# Learned estimates of DFT results for materials that may not exist (not simulated directly)

| Compound | Method | Remark | E-modulus [GPa] |
|---|---|---|---|
| glassy Ti23.7Zr11.5Si3.1O32.8N29.1 | ML-r2SCAN+rVV10 | a learned potential made the glass | 155 |
| amorphous La54Si34Ti12 oxide | ML-r2SCAN+rVV10 | a learned potential made the glass | 80 |
| amorphous Si12Ge18Te70 | ML-r2SCAN+rVV10 | a learned potential made the glass | 19.4 |
| glassy silicon-tellurium-selenium (25 at.% Si, 52 at.% Te and 23 at.% Se) | ML-r2SCAN+rVV10 | a learned potential made the glass | 14.2 |
| glassy IZO (In:Zn = 53:47) | ML-r2SCAN+rVV10 | a learned potential made the glass | 102 |
| glassy La-Nb-Ti-O (cation ratio La:Nb:Ti = 57:28:15) | ML-r2SCAN+rVV10 | a learned potential made the glass | 83 |
| glassy La/Hf-doped TiO2 (12 cation % La and 8 cation % Hf) | ML-r2SCAN+rVV10 | a learned potential made the glass | 120 |
| melt-quenched amorphous cobalt-zirconium-gold-chromium (59 at.% Co, 16 at.% Zr, 13 at.% Au and 12 at.% Cr) | ML-r2SCAN meta-GGA | a learned potential made the glass; the modulus is about 15% above a fully relaxed glass's | 116 |
| melt-quenched amorphous nickel-hafnium-yttrium (67 at.% Ni, 28 at.% Hf and 5 at.% Y) | ML-r2SCAN meta-GGA | a learned potential made the glass; the modulus is about 15% above a fully relaxed glass's | 106 |
| amorphous Ca66La16Si14Hf4 oxide | ML-r2SCAN+rVV10 | a learned potential made the glass | 75 |
| glassy tungsten-silicon-hydrogen (76 at.% W, 22 at.% Si and 2 at.% H, ρ = 2.841 g/cm³) | ML-r2SCAN+rVV10 | a learned potential made the glass | 323 |
| glassy silicon-selenium (14 at.% Si and 86 at.% Se) | ML-r2SCAN+rVV10 | a learned potential made the glass | 11.4 |
| amorphous Al58Ir24Mo18 oxynitride with 42% N | ML-r2SCAN+rVV10 | a learned potential made the glass | 153 |
| amorphous C69Si16H15 at 2.582 g/cm³ | ML-r2SCAN+rVV10 | a learned potential made the glass | 263 |
| glassy iron-zirconium-boron-phosphorus (51 at.% Fe, 5 at.% Zr, 25 at.% B and 19 at.% P) | ML-r2SCAN meta-GGA | a learned potential made the glass; the modulus is about 15% above a fully relaxed glass's | 179 |
| glassy arsenic-selenium-sulfur (24 at.% As, 37 at.% Se and 39 at.% S) | ML-r2SCAN+rVV10 | a learned potential made the glass | 12.5 |
| glassy Si24.4B17O26.9N31.6 | ML-r2SCAN+rVV10 | a learned potential made the glass | 127 |
| glassy Si/Nb-doped La2O3 (14 cation % Si and 8 cation % Nb) | ML-r2SCAN+rVV10 | a learned potential made the glass | 79 |
| amorphous Al63Ba15Ti14Mo8 oxide | ML-r2SCAN+rVV10 | a learned potential made the glass | 97 |
| melt-quenched amorphous iron-boron (92 at.% Fe and 8 at.% B) | ML-r2SCAN meta-GGA | a learned potential made the glass; the modulus is about 15% above a fully relaxed glass's | 151 |
| melt-quenched amorphous tantalum-yttrium-silicon-phosphorus (67 at.% Ta, 12 at.% Y, 6 at.% Si and 15 at.% P) | ML-r2SCAN meta-GGA | a learned potential made the glass; the modulus is about 15% above a fully relaxed glass's | 144 |
| glassy Zr-Ta-O (cation ratio Zr:Ta = 66:34) | ML-r2SCAN+rVV10 | a learned potential made the glass | 124 |
| glassy germanium-tellurium-selenium (14 at.% Ge, 68 at.% Te and 18 at.% Se) | ML-r2SCAN+rVV10 | a learned potential made the glass | 18.1 |
| glassy silver-silicon-tellurium (6 at.% Ag, 89 at.% Si and 5 at.% Te) | ML-r2SCAN+rVV10 | a learned potential made the glass | 93 |